glassy Se54As27Si19 by ML-r²SCAN with HSE06's shift (remark: a learned potential made the glass; this method failed a lab check) → estimated band gap energy by the Tauc method 1.90 eV
glassy Ta2O5-B2O3-Al2O3-SiO2 (molar ratio 58.3:16.7:10.2:14.8) by ML-r²SCAN with HSE06's shift (remark: a learned potential made the glass; this method failed a lab check) → estimated band gap energy by the Tauc method 4.84 eV
glassy SiO2-HfO2-MgO (molar ratio 56:39:5) by ML-r²SCAN with HSE06's shift (remark: a learned potential made the glass; this method failed a lab check) → estimated band gap energy by the Tauc method 6.11 eV
glassy SiO2-Y2O3-Al2O3 (molar ratio 71.8:16.7:11.5) by ML-r²SCAN with HSE06's shift (remark: a learned potential made the glass; this method failed a lab check) → estimated band gap energy by the Tauc method 6.51 eV